These calculated values have been blurred a little, so none is exact

m-HfO2, nearest-neighbor pair of a tantalum atom occupying a hafnium site and substitutional aluminum on the hafnium sublattice by approximate HSE06 => pair binding energy (Al_Hf(-1) + Ta_Hf(+1) → Al_Hf–Ta_Hf(0)) 0.07 eV
α-quartz SiO2, 1NN complex of the Hf-on-Si substitution with a vacancy on the O sublattice by approximate HSE06 => binding energy for all-neutral constituents 0.14 eV